Neural-network predictions for known or invented materials:

ML-DD-r²SCANH run on KSmS2 in R-3m (remark: 4f levels left out) finished: estimated band gap = 3.89 eV
ML-PBE0 run on ordered Mg0.75Cd0.25S in P-43m finished: formation energy = -1.37 eV/atom